Predictions of a model fitted to DFT for materials that may not exist.

[ML-r2SCAN+U] La2Mo(PO4)2 [Ima2, #46]: density of states effective mass of holes = 7 mₑ
[ML-hybrid DFT (HSE06)] Na2GeSO6 [R3, #146], neutral missing O atom: net magnetic moment of the vacancy supercell relative to the pristine supercell = 0.00 Bohr magnetons
[ML-DFT (r2SCAN)] intermetallic TiRuGa [P-62m, #189]: single-crystal elastic constant C44 = 94 GPa
[ML-r2SCAN+U shifted to the HSE06 gap] copper yttrium titanium oxide (CuYTi3O8) [P3m1, #156]: Δn(λ → ∞) = 0.14